| Compound | Space group | Functional | Valence-band hole effective mass [m₀] |
|---|---|---|---|
| Ra2Ca4Ti2PbO11 | P2_1/m | ML-r²SCAN | 3.4 |
| RbPu2ScP4S16 | P2_1 | ML-r2SCAN+rVV10 | 7.9 |
| KPbCeBr6 | P2/m | ML-r2SCAN+U+rVV10 | 26.9 |
| Zn2Al2S5 | P4_2/mcm | ML-r²SCAN | 1.17 |